Neural-network predictions for real and hypothetical materials (not first-principles results):

calcium magnesium hydride CaMgH4 [Cmcm] | ML-r2SCAN | r2SCAN gap without SOC: 2.9 eV
C3H6ClTaO [P2_1/c] | ML-r2SCAN | r2SCAN gap without SOC: 2.7 eV
K2LiTiAs2 [Ibam] | ML-r2SCAN | r2SCAN gap without SOC: 0.8 eV
KCdSbS3 [C2/c] | ML-r2SCAN | r2SCAN gap without SOC: 2.3 eV
rubidium tin sulfide RbSnS4 [P2_1/c] | ML-r2SCAN | r2SCAN gap without SOC: 1.8 eV
Sr3SnTe4 [Pmn21] | ML-r2SCAN | r2SCAN gap without SOC: 1.7 eV
Ag2CdSiTeSe3 [Cm] | ML-r2SCAN | r2SCAN gap without SOC: 0.7 eV
Na4As2RhS10 [Pnma] | ML-r2SCAN | r2SCAN gap without SOC: 0.7 eV
potassium sodium fluoride KNa2F3 [Cmc2_1] | ML-r2SCAN | r2SCAN gap without SOC: 6.7 eV
rubidium cesium thallium bromide RbCsTl2Br8 [P2_1/m] | ML-r2SCAN | r2SCAN gap without SOC: 2.1 eV
C14H13Cl3O4Mo2 [P-1] | ML-r2SCAN | r2SCAN gap without SOC: 2.2 eV
bismuth niobium oxide Bi7Nb3O18 [P1] | ML-r2SCAN | r2SCAN gap without SOC: 2.6 eV